Learned estimates of DFT results for real and hypothetical materials (not simulated directly)

Sb(0001) on HfSiO4(100) (zircon structure) by ML-r²SCAN+rVV10 (remark: this method failed a lab check) => work of separation 0.4 J m-2
Rb2Hf2Mg2V2CdO13 [C2, monoclinic] by ML-r²SCAN+U => formation energy -2.8 eV/atom
Pd(111) coating on Ti-terminated TiB2(0001) (aluminium diboride structure) by ML-r²SCAN+rVV10 (remark: this method failed a lab check) => work of separation 5.7 J m-2
Ba3Si2Ca2 [P2_1/m, monoclinic], (100) facet by ML-r²SCAN+rVV10 => electron work function 2.3 eV
La5RuGa2 [Pbam, orthorhombic], neutral lanthanum vacancy, La-rich limit by ML-r²SCAN => E_f 1.7 eV
CaZnCoNiGe2O8 [P-1] by ML-r²SCAN+U => modulus of elasticity in shear 56 GPa
Y2HfO5 [Cmcm, orthorhombic], (001) facet by ML-r²SCAN => ionization potential 4.9 eV
Sr2HgAs2 [Cmc21] by ML-optB86b-vdW => formation energy -0.9 eV/atom
ScPdSn [F-43m], (331) surface by ML-RPBE => E_ads(O) from RPBE -1.5 eV
a-ZrO2–largely disordered Zr3Zn interface by ML-r²SCAN (remark: a learned potential made the glass; this method failed a lab check) => effective metal work function 3.6 eV
Ba4RhPt [P21/c] by ML-r²SCAN => ωp 1.9 eV
Nb3ZnBr7 [P3m1], Se on Br's site by ML-HSE06 (remark: further charges may be stable) => acceptor ionization energy (0/-) 0.8 eV